These calculated values have been blurred a little, so none is exact.

Approximate r2SCAN meta-GGA puts the impurity-vacancy binding energy (positive for attraction) for diffusion of gold-site tantalum via gold vacancies in fcc gold (Fm-3m) at about 0.07 eV.
If approximate r2SCAN (Ansatz, on VASP's structure, k points: 4, spin orbit: False) is used for Si-site Sb at the junction of amorphous Pt₀.₅₀Si₀.₅₀ with Si (sample no. 2, layer 1, site no. 1, local environment: 2 Pt, 2 Si), the resulting E_seg relative to the bulk is about -1.00 eV.
System: a complex of a substitutional zirconium impurity at the silicon site and a substitutional nitrogen impurity at the oxygen site in quartz (silicon(IV) oxide) (P3₂21); functional: approximate r2SCAN meta-GGA; charge-state transition level (2+/+) referenced to the VBM: 0.78 eV.
Approximate r2SCAN meta-GGA predicts the pairing energy (isolated defects minus complex) for B(Ge)⁻ + Si(Ge)⁰ → (B(Ge)–Si(Ge))⁻ for a complex of a substitutional silicon dopant and a substitutional boron dopant in diamond-cubic germanium to be 0.61 eV.
In the case of a complex of a lanthanum-site vacancy and a substitutional yttrium impurity at the lanthanum site in hexagonal lanthanum(III) oxide (P-3m1) (remark: the host may rearrange around Y_La–v_La(0); the host may rearrange around v_La(0)), the pairing energy (isolated defects minus complex) for neutral pair from neutral constituents from approximate HSE06 hybrid DFT is 0.28 eV.
With the approximate HSE06 hybrid DFT functional, the metastable charge-state transition level (−/2−) under the CBM for a complex of fluorine at an interstitial site and a substitutional nitrogen impurity at the oxygen site in monoclinic zirconium oxide (P2₁/c) (remark: N_O–F_i can rearrange into a lower defect) works out to about 3.47 eV.
Method: approximate HSE06+SOC; property: CBO (In₀.₄₃₇₅Al₀.₅₆₂₅As₀.₂₅Sb₀.₇₅ − In₀.₁₂₅Ga₀.₈₇₅As₀.₀₆₂₅Sb₀.₉₃₇₅); structure: In0.125Ga0.875As0.0625Sb0.9375/In0.4375Al0.5625As0.25Sb0.75 on InAs0.625Sb0.375(001); value: about 0.5 eV.
The short answer is that the approximate r2SCAN meta-GGA upper bound to the energy barrier for migration in three dimensions for Clᵢ diffusion in ordered zinc-blende In₀.₅Ga₀.₅As (P-4m2, q = -1) (remark: The lowest form's or the saddle's largest moves, in the smaller cell and then in HSE06, add up to over 0.8 Å, so HSE06's value is less sure) is 0.8 eV.
Next is Al₀.₆₂₅Ga₀.₃₇₅As₀.₉₃₇₅P₀.₀₆₂₅/In₀.₁₂₅Al₀.₈₇₅As₀.₃₇₅P₀.₆₂₅, (110) orientation, at the in-plane lattice constant of GaAs, where approximate HSE06+SOC puts the VBO (Al₀.₆₂₅Ga₀.₃₇₅As₀.₉₃₇₅P₀.₀₆₂₅ − In₀.₁₂₅Al₀.₈₇₅As₀.₃₇₅P₀.₆₂₅) at 0.3 eV.
Next is a complex of copper at an interstitial site and a substitutional nitrogen impurity at the oxygen site in alpha-quartz silicon(IV) oxide (P3₂21) (remark: the host may rearrange around N_O–Cu_i(-2)), where approximate r2SCAN meta-GGA puts the charge-state transition level (0/2−) referenced to the VBM at 5.8 eV.
The pairing energy (isolated defects minus complex) for neutral pair from neutral constituents for a complex of a magnesium-site vacancy and a substitutional gallium impurity at the magnesium site in periclase (magnesium monoxide), according to approximate HSE06 hybrid DFT, is 5.54 eV.
According to approximate r2SCAN+rVV10 with HSE06 band edges, the CBO (CrN − SrCN₂) for CrN (100)/SrCN₂ (01-12) equals about -1.29 eV.
The table lists the approximate HSE06+SOC shift in the Schottky barrier for electrons for a-Ti₀.₅₀Si₀.₅₀/Si (contact sample 1, dopant: B_Si, plane 4, site 1, NN: 4 Si) as 0.5 eV.
The E_seg relative to the bulk for Si-site Se at the junction of amorphous Ti₀.₅₀Si₀.₅₀ with Si (sample no. 14, layer 1, site no. 3, local environment: 4 Ti, 2 Si), according to approximate r2SCAN (VASP, relaxed, force limit: 0.01), is about -1.1 eV.
[approximate r2SCAN (VASP, on a learned potential's structure, cutoff ev: 450, mesh ang: 32, semicore: True)] The grain boundary segregation energy per defect for the Ru grain boundary on (11-24) with interstitial hole 2 occupied by S is about -1.93 eV.
With approximate HSE06+SOC, the CBO (In₀.₄₃₇₅Ga₀.₅₆₂₅As − GaSb) for GaSb/In0.4375Ga0.5625As on InAs0.4375P0.5625(001) is -0.7 eV.
